# Predictions of a model fitted to DFT for possibly hypothetical materials

## cubic SrF2(111) on top of rhombohedral KLaO2(10-14)
ML-r2SCAN+rVV10 with HSE06 band edges results
conduction band discontinuity ΔE_c (positive if higher in SrF2): 0.01 eV

## rhombohedral Ba3Nb2O8(01-12) on top of cubic Cs2ZrCl6(110)
ML-r2SCAN+rVV10 with HSE06 band edges results
conduction band discontinuity ΔE_c (positive if higher in Ba3Nb2O8): 2.18 eV

## I-42m Cu2CdSiTe4(110) on Pm-3m LaAlO3(110), fit 3
ML-r2SCAN+rVV10 with HSE06 band edges results
conduction band discontinuity ΔE_c (positive if higher in Cu2CdSiTe4): -0.77 eV

## monoclinic Gd3BiO3(100) on top of cubic CaTe(100)
ML-r2SCAN+rVV10 with HSE06 band edges results
remark: 4f levels left out
conduction band discontinuity ΔE_c (positive if higher in Gd3BiO3): 0.59 eV

## P3121 Se(10-10) on I-4 BAsO4(100)
ML-r2SCAN+rVV10 with HSE06 band edges results
conduction band discontinuity ΔE_c (positive if higher in Se): 0.45 eV

## cubic C(111) on top of tetragonal AgInTe2(001)
ML-r2SCAN+rVV10 with HSE06 band edges results
conduction band discontinuity ΔE_c (positive if higher in C): 3.18 eV

## cubic KCl(110) on top of tetragonal CdZnTe2(100) [zincblende (110)]
ML-r2SCAN+rVV10 with HSE06 band edges results
conduction band discontinuity ΔE_c (positive if higher in KCl): 1.93 eV

## Cmce Bi2TeO6(010) on Ibam SiS2(010)
ML-r2SCAN+rVV10 with HSE06 band edges results
conduction band discontinuity ΔE_c (positive if higher in Bi2TeO6): -1.48 eV

## Cmc21 Rb2Se3(110) on P63/mmc BN(0001)
ML-r2SCAN+rVV10 with HSE06 band edges results
conduction band discontinuity ΔE_c (positive if higher in Rb2Se3): -1.79 eV

## trigonal Ge2Sb2Te5(0001) on top of tetragonal CuInSe2(101), fit 2
ML-r2SCAN+rVV10 with HSE06 band edges results
conduction band discontinuity ΔE_c (positive if higher in Ge2Sb2Te5): 0.13 eV

## tetragonal Pb2ZrTiO6(110) [perovskite (100)] on top of rhombohedral Ba2BiSbO6(10-14)
ML-r2SCAN+rVV10 with HSE06 band edges results
conduction band discontinuity ΔE_c (positive if higher in Pb2ZrTiO6): 0.15 eV

## cubic MgS(100) on top of cubic RbGeI3(110)
ML-r2SCAN+rVV10 with HSE06 band edges results
conduction band discontinuity ΔE_c (positive if higher in MgS): 2.61 eV

## cubic ZnGa2O4(111) on top of rhombohedral CaCN2(01-12), fit 2
ML-r2SCAN+rVV10 with HSE06 band edges results
conduction band discontinuity ΔE_c (positive if higher in ZnGa2O4): -1.51 eV

## orthorhombic Si2N2O(110) on top of tetragonal AgInS2(101)
ML-r2SCAN+rVV10 with HSE06 band edges results
conduction band discontinuity ΔE_c (positive if higher in Si2N2O): 3.90 eV

## orthorhombic YF3(010) on top of trigonal SiO2(10-10)
ML-r2SCAN+rVV10 with HSE06 band edges results
conduction band discontinuity ΔE_c (positive if higher in YF3): 0.80 eV

## trigonal La2O3(0001) on top of trigonal BaSb2O6(10-12)
ML-r2SCAN+rVV10 with HSE06 band edges results
conduction band discontinuity ΔE_c (positive if higher in La2O3): 1.83 eV